the Zr₅Ge₃/InAlAs₂ (001) interface was studied in ML-r²SCAN with HSE06 band edges (remark: this method failed a lab check), where its electron barrier height equals 0.54 eV.
Within ML-r²SCAN with HSE06 band edges, the TiPdGe/6H-SiC (0001) interface (remark: this method failed a lab check) is found to have an electron barrier height of 0.81 eV.
the Zr₃Cu₄Si₂/AlGaN₂ (10-10) interface was studied in ML-r²SCAN with HSE06 band edges (remark: this method failed a lab check), where its electron barrier height equals 1.60 eV.
the Rh/4H-SiC (000-1) interface was studied in ML-r²SCAN with HSE06 band edges (remark: this method failed a lab check), where its electron barrier height equals 1.23 eV.
Within ML-r²SCAN with HSE06 band edges, the VNi₂Ga/GaSb (110) interface (remark: this method failed a lab check) is found to have an electron barrier height of 0.21 eV.
the ZrBi/AlGaAs₂ (110) interface was studied in ML-r²SCAN with HSE06 band edges (remark: this method failed a lab check), where its electron barrier height equals 0.78 eV.
Within ML-r²SCAN with HSE06 band edges, the VSi₂/GaN (000-1) interface (remark: this method failed a lab check) is found to have an electron barrier height of 0.10 eV.
the RhPb₂/H-terminated diamond (111) interface was studied in ML-r²SCAN with HSE06 band edges (remark: this method failed a lab check), where its electron barrier height equals 4.78 eV.
the ErAs/3C-SiC (001) interface was studied in ML-r²SCAN with HSE06 band edges (remark: this method failed a lab check; 4f levels left out), where its electron barrier height equals 0.55 eV.
the AgZn/GaAs (001) interface was studied in ML-r²SCAN with HSE06 band edges (remark: this method failed a lab check), where its electron barrier height equals 0.79 eV.
the RhGa/AlN (10-10) interface was studied in ML-r²SCAN with HSE06 band edges (remark: this method failed a lab check), where its electron barrier height equals 2.85 eV.
Within ML-r²SCAN with HSE06 band edges, the Lu₅Si₃/diamond (001) interface (remark: this method failed a lab check) is found to have an electron barrier height of 4.20 eV.
TiGe2 on β-Ga2O3(100) was studied in ML-r²SCAN with HSE06 band edges (remark: this method failed a lab check), where its electron barrier height equals 0.28 eV.
Within ML-r²SCAN with HSE06 band edges, MoP on Si(111), with segregated Sb (remark: this method failed a lab check) is found to have an electron barrier height of 0.32 eV.
the ScP/Ge (110) interface was studied in ML-r²SCAN with HSE06 band edges (remark: this method failed a lab check), where its electron barrier height equals 0.48 eV.
the TiPt₃/AlGaAs₂ (110) interface was studied in ML-r²SCAN with HSE06 band edges (remark: this method failed a lab check), where its electron barrier height equals 0.87 eV.
the ScNi₂Ga/SiGe (110) interface was studied in ML-r²SCAN with HSE06 band edges (remark: this method failed a lab check), where its electron barrier height equals 0.50 eV.
Within ML-r²SCAN with HSE06 band edges, the ZrNi₂Ga/GaAs (001) interface (remark: this method failed a lab check) is found to have an electron barrier height of 0.47 eV.
NbB on O-terminated diamond(001) was studied in ML-r²SCAN with HSE06 band edges (remark: this method failed a lab check), where its electron barrier height equals 3.48 eV.
the YSe/CdSe (000-1) interface was studied in ML-r²SCAN with HSE06 band edges (remark: this method failed a lab check), where its electron barrier height equals -0.08 eV.
the Ti₃Rh₅/diamond (001) interface was studied in ML-r²SCAN with HSE06 band edges (remark: this method failed a lab check), where its electron barrier height equals 4.17 eV.
the TiSb₂/c-BN (001) interface was studied in ML-r²SCAN with HSE06 band edges (remark: this method failed a lab check), where its electron barrier height equals 2.94 eV.
ScIr2 on CdTe(001) was studied in ML-r²SCAN with HSE06 band edges (remark: this method failed a lab check), where its electron barrier height equals 0.32 eV.
Within ML-r²SCAN with HSE06 band edges, Ni3Sn4 on AlGaN2(000-1) (remark: this method failed a lab check) is found to have an electron barrier height of 2.28 eV.